Estimates for ideal, clean interfaces

Compound & Functional & Remark & Work of separation [J/m²] \\
\hline
rhombohedral Bi(0001) on top of hexagonal MoP(10$\bar{1}$0) & ML-estimated r²SCAN+rVV10 & - & 0.83 \\
orthorhombic V$_{3}$B$_{4}$(001) on top of hexagonal YCuO$_{2}$(11$\bar{2}$2) & ML-estimated r²SCAN+rVV10 & this method failed a lab check: work of separation & 2.26 \\
Pm-3m ErMg(100) on P63/mcm Hf5Ge3(10-10) & ML-estimated r²SCAN+rVV10 & - & 2.93 \\
orthorhombic CaAg(001) on top of tetragonal RuIn$_{3}$(101) & ML-estimated r²SCAN+rVV10 & this method failed a lab check: work of separation & 1.78 \\
hexagonal ScB$_{2}$(0001) on top of tetragonal Hf$_{2}$Si(101) & ML-estimated r²SCAN+rVV10 & - & 4.66 \\
cubic Laves phase MgCu$_{2}$(111) on top of 3C-Ag(100) & ML-estimated r²SCAN+rVV10 & - & 2.38 \\
hexagonal Y$_{5}$Ge$_{3}$(0001) on top of trigonal La$_{2}$O$_{2}$Se(0001) & ML-estimated r²SCAN+rVV10 & this method failed a lab check: work of separation & 1.5 \\
Pm-3m MgAu(111) on Pm-3m PrHg(110) & ML-estimated r²SCAN+rVV10 & - & 1.96 \\
CsCl-type TiTc(100) on top of cubic ZnS(110) & ML-estimated r²SCAN+rVV10 & this method failed a lab check: work of separation & 2.3 \\
P4/mmm FePt(100) on Fm-3m LiBr(110) & ML-estimated r²SCAN+rVV10 & this method failed a lab check: work of separation & 1.02 \\
hexagonal Mg(10$\bar{1}$0) on top of hexagonal Zr(10$\bar{1}$1) & ML-estimated r²SCAN+rVV10 & - & 2.21 \\
Si-terminated V$_{3}$Si(111)–Cu$_{3}$Au(111) interface & ML-estimated r²SCAN+rVV10 & this method has passed no lab check, and failed one on pairs that react & 3.25 \\
TaN-terminated Ta$_{2}$N(10$\bar{1}$1)–Zr(0001) interface & ML-estimated r²SCAN+rVV10 & this method has passed no lab check, and failed one on pairs that react & 3.79 \\
trigonal Zr$_{5}$Te$_{6}$(10$\bar{1}$1) on top of cubic ZnSe(110) & ML-estimated r²SCAN+rVV10 & this method failed a lab check: work of separation & 0.47 \\
hexagonal Ru(0001) on top of hexagonal SrPd$_{5}$(11$\bar{2}$1) & ML-estimated r²SCAN+rVV10 & - & 3.53 \\
orthorhombic LaRh(010) on top of orthorhombic RuB$_{2}$(110) & ML-estimated r²SCAN+rVV10 & - & 2.79 \\